HfTa2W3N3 (Pmmn), neutral Ta vacancy, Ta-rich | ML-r2SCAN | defect formation energy: 3.15 eV
manganese metagermanate (C2/c, #15), neutral O-site vacancy, O-rich limit | ML-r²SCAN+U | defect formation energy: 3.51 eV
MgAs4Se7 (C2/m), neutral As vacancy, As-rich | ML-r²SCAN+rVV10 | defect formation energy: 1.30 eV
ordered AgAlTe<sub>1.5</sub>S<sub>0.5</sub> (C2, #5), neutral S-site vacancy, S-rich limit | ML-r2SCAN | defect formation energy: 2.94 eV